Estimates for ideal, clean interfaces

Formula & Method & Remark & W$_{sep}$ [J/m^2] \\
\hline
Th(110)/ScB$_{12}$(110) & estimated r²SCAN+rVV10 & - & 4.12 \\
Ni(111) in contact with Pd-ended PdCoO$_2$(0001) & estimated r²SCAN+rVV10 & this method has passed no lab check, and failed one on pairs that react & 4.75 \\
Fddd TiGe2(010) on I4/mcm Zr2Ni(110) & estimated r²SCAN+rVV10 & - & 3.87 \\
Nb(110) in contact with WB(110) & estimated r²SCAN+rVV10 & this method has passed no lab check, and failed one on pairs that react & 4.85 \\
Ca$_2$Ge(001)/CaWO$_4$(001) & estimated r²SCAN+rVV10 & - & 0.94 \\
Fd-3m Si(100) on Fm-3m HgF2(110) & estimated r²SCAN+rVV10 & - & 4.34 \\
K(110) in contact with brookite-structured TiO$_2$(110) & estimated r²SCAN+rVV10 & this method failed a lab check: a work of adhesion's change between two substrates & 1.26 \\
TbZn(110)/Ti$_3$AlC(100) & estimated r²SCAN+rVV10 & - & 2.75 \\
Fm-3m SrO(100) on Fm-3m BaSe(100) & estimated r²SCAN+rVV10 & - & 0.44 \\
Os(0001) on NaTaO3(010) (orthorhombic perovskite structure) & estimated r²SCAN+rVV10 & this method failed a lab check: a work of adhesion's change between two substrates & 0.95 \\
V$_3$B$_4$(001)/MoC(10-10) & estimated r²SCAN+rVV10 & - & 7.07 \\
V$_3$Si(111)/ScRh$_3$(111) & estimated r²SCAN+rVV10 & - & 4.53 \\